# Neural-network predictions for possibly hypothetical materials

[ML-r2SCAN+U and HSE06] orthorhombic Al1 B1 O3 [Pbcn]: ε_s = 8.3
[ML-r2SCAN] monoclinic Ba1 O4 Y2 [P2₁]: ε_s = 18.7